Machine-learning estimates, not calculations

Formula	Functional	Remark	Result
Rb$_2$PbCl$_6$(111) (Fm$\bar{3}$m)/GeTe(111) (Fm$\bar{3}$m)	surrogate r2SCAN+rVV10	-	work of interfacial separation 0.9 J/m²
Co(0001) (P6$_3$/mmc)/ScSb(100) (Fm$\bar{3}$m)	surrogate r2SCAN+rVV10	-	work of interfacial separation 2.3 J/m²
Ag(111) (Fm$\bar{3}$m)/WSi$_2$(110) (I4/mmm)	surrogate r2SCAN+rVV10	-	work of interfacial separation 2.3 J/m²
Im-3m Li(110) on Immm Li2PdO2(011)	surrogate r2SCAN+rVV10	this method failed a lab check: work of separation	work of interfacial separation 1.1 J/m²
LuPd(110) (Pm$\bar{3}$m)/SrPd$_5$(0001) (P6/mmm)	surrogate r2SCAN+rVV10	-	work of interfacial separation 4 J/m²
Pt(001) on Nb2C(0001) (anti-CdI2 structure)	surrogate r2SCAN+rVV10	this method has passed no lab check, and failed one on pairs that react	work of separation (WoS) 6.6 J/m²
Pbca PdSe2(001) on Fm-3m CaSe(100)	surrogate r2SCAN+rVV10	-	work of interfacial separation 0.5 J/m²
SiO$_2$(001) (P4$_1$2$_1$2)/PdS$_2$(001) (Pbca)	surrogate r2SCAN+rVV10	-	work of interfacial separation 0.6 J/m²
YGe$_3$(010) (Cmcm)/YPd$_3$(100) (Pm$\bar{3}$m)	surrogate r2SCAN+rVV10	-	work of interfacial separation 3.5 J/m²
P6/mmm CoSn(10-10) on Cmcm NiB(111)	surrogate r2SCAN+rVV10	-	work of interfacial separation 2.8 J/m²
W(110) (Im$\bar{3}$m)/BaAg$_5$(0001) (P6/mmm)	surrogate r2SCAN+rVV10	-	work of interfacial separation 2.9 J/m²
Ag(001)/WO$_2$(100)	surrogate r2SCAN+rVV10	this method has passed no lab check, and failed one on pairs that react	work of separation (WoS) 1.2 J/m²
NdCd(100) (Pm$\bar{3}$m)/Sm$_2$O$_2$Se(01$\bar{1}$1) (P$\bar{3}$m1)	surrogate r2SCAN+rVV10	this method failed a lab check: work of separation	work of interfacial separation 2.1 J/m²
V$_3$Ge(111) (Pm$\bar{3}$n)/LiTl(100) (Pm$\bar{3}$m)	surrogate r2SCAN+rVV10	-	work of interfacial separation 2.3 J/m²
Au(111) (Fm$\bar{3}$m)/BaMoO$_4$(001) (I4$_1$/a)	surrogate r2SCAN+rVV10	this method failed a lab check: work of separation	work of interfacial separation 0.5 J/m²
Fm-3m TbAs(100) on Pbam PbZrO3(100)	surrogate r2SCAN+rVV10	this method failed a lab check: work of separation	work of interfacial separation 0.8 J/m²